Estimates for ideal, clean interfaces

ML-estimated r2SCAN+rVV10 gives R-3m LiCoO2(0001) on P-3m1 Ba5Nb4O15(0001) a W_sep of 1.92 J/m2. ML-estimated r2SCAN+rVV10 predicts that beryllium aluminate (100) with an antimony(0001) overlayer (remark: this method failed a lab check: a work of adhesion's change between two substrates) has a W_sep of 0.56 J/m2. ML-estimated r2SCAN+rVV10 gives a film of cubic NiMnSb(110) on orthorhombic scandium(III) telluride (001) (remark: this method failed a lab check: work of separation) a W_sep of 1.4 J/m2. ML-estimated r2SCAN+rVV10 predicts that a film of hexagonal Ru₂B₃(101̄1) on tetragonal bismuth oxyselenide (112) (remark: this method failed a lab check: work of separation) has a W_sep of 1.47 J/m2. ML-estimated r2SCAN+rVV10 gives a film of cubic ScPd₃(100) on orthorhombic Pd₇Se₄(010) a W_sep of 3.02 J/m2. ML-estimated r2SCAN+rVV10 predicts that a film of cubic CoGa(111) on rhombohedral potassium lutetium sulfide (0001) (remark: this method failed a lab check: work of separation) has a W_sep of 0.48 J/m2. ML-estimated r2SCAN+rVV10 predicts that a film of hexagonal dihafnium sulfide (0001) on tetragonal zirconium dihydride (101) has a W_sep of 3.26 J/m2. ML-estimated r2SCAN+rVV10 predicts that a film of hexagonal cadmium bromide (0001) [4H polytype] on trigonal SrMg₂As₂(0001) has a W_sep of 0.27 J/m2. ML-estimated r2SCAN+rVV10 predicts that a film of tetragonal yttrium disilicide (001) on cubic potassium fluoride (100) (remark: this method failed a lab check: work of separation) has a W_sep of 0.28 J/m2. ML-estimated r2SCAN+rVV10 predicts that Cmcm TiSi2(010) on Pm-3m HoRh(100) has a W_sep of 4.53 J/m2. ML-estimated r2SCAN+rVV10 predicts that a film of rhombohedral bismuth(011̄2) on rhombohedral PdCoO₂(011̄2) has a W_sep of 1.01 J/m2. ML-estimated r2SCAN+rVV10 gives P213 CoSi(100) on P63/mmc Re(10-11) a W_sep of 4.81 J/m2. ML-estimated r2SCAN+rVV10 gives Cmcm ScGe2(001) on Imma BaAg2(011) a W_sep of 1.37 J/m2. ML-estimated r2SCAN+rVV10 predicts that a film of rhombohedral barium hexafluorotitanate (101̄0) on tetragonal OsAl₂(001) has a W_sep of 0.94 J/m2. ML-estimated r2SCAN+rVV10 predicts that P4/mcc NbTe4(100) on Pm-3m TmAu(110) has a W_sep of 1.6 J/m2. ML-estimated r2SCAN+rVV10 gives MoSi-terminated trimolybdenum silicide (001) with a gallium(010) overlayer (remark: this method has passed no lab check, and failed one on pairs that react) a W_sep of 2.68 J/m2. ML-estimated r2SCAN+rVV10 predicts that a film of cubic titanium nitride (100) on cubic iridium triarsenide (100) (remark: this method failed a lab check: work of separation) has a W_sep of 1.07 J/m2. ML-estimated r2SCAN+rVV10 gives a film of hexagonal Pt₂Ge(101̄1) on cubic PtSn₂(110) a W_sep of 2.29 J/m2. ML-estimated r2SCAN+rVV10 predicts that a film of orthorhombic LaRh(010) on tetragonal bismuth oxyselenide (103) (remark: this method failed a lab check: work of separation) has a W_sep of 1.84 J/m2. ML-estimated r2SCAN+rVV10 predicts that a film of cubic bismuth ruthenate (110) on cubic CoGa(110) has a W_sep of 1.96 J/m2. ML-estimated r2SCAN+rVV10 predicts that a film of cubic ScNi₂(110) on hexagonal thallium indium disulfide (0001) (remark: this method failed a lab check: work of separation) has a W_sep of 1.55 J/m2. ML-estimated r2SCAN+rVV10 predicts that a film of tetragonal titanium diantimonide (112) on hexagonal tungsten disulfide (0001) (remark: this method failed a lab check: work of separation) has a W_sep of 0.39 J/m2. ML-estimated r2SCAN+rVV10 gives F-43m NiMnSb(100) on P63/mmc AgAlO2(10-10) (remark: this method failed a lab check: work of separation) a W_sep of 1.61 J/m2. ML-estimated r2SCAN+rVV10 predicts that P63/m Ti3Se4(10-10) on I41/amd YVO4(100) (remark: this method failed a lab check: work of separation) has a W_sep of 1.28 J/m2. ML-estimated r2SCAN+rVV10 predicts that a film of cubic lanthanum(100) on tetragonal BaNb₄O₆(001) has a W_sep of 2.48 J/m2. ML-estimated r2SCAN+rVV10 gives P6/mmm NbAu2(10-10) on P63/mmc Tm(10-10) a W_sep of 3.84 J/m2. ML-estimated r2SCAN+rVV10 predicts that a film of cubic lead fluoride (110) on tetragonal copper gallium sulfide (110) has a W_sep of 0.52 J/m2. ML-estimated r2SCAN+rVV10 gives a film of cubic niobium carbide (100) on tetragonal NbRu(101) a W_sep of 3.69 J/m2. ML-estimated r2SCAN+rVV10 predicts that a film of tetragonal niobium tetratelluride (110) on orthorhombic Ca₃SiO(100) (remark: this method failed a lab check: work of separation) has a W_sep of 1.49 J/m2. ML-estimated r2SCAN+rVV10 gives a film of tetragonal tungsten disilicide (001) on cubic Sr₃SnO(100) a W_sep of 2.16 J/m2. ML-estimated r2SCAN+rVV10 gives a film of orthorhombic tantalum monoboride (111) on tetragonal strontium bromide (110) (remark: this method failed a lab check: work of separation) a W_sep of 0.84 J/m2. ML-estimated r2SCAN+rVV10 predicts that Pbam Y4C5(110) on Cmcm TiSi2(001) has a W_sep of 2.35 J/m2.